crystalline Ti3YN4/a-Al2O3 gate stack, with 7 O/nm² at the interface / ML-r2SCAN meta-GGA (remark: a learned potential made the glass) / work of adhesion Wad for rigid separation 4.02 J m-2
Nb4Sb2O15 (I-42m, no. 121), Cr replacing Sb / ML-r2SCAN with HSE06 band edges (remark: further charges may be stable) / (0/+) defect level above the top of the valence band 1.55 eV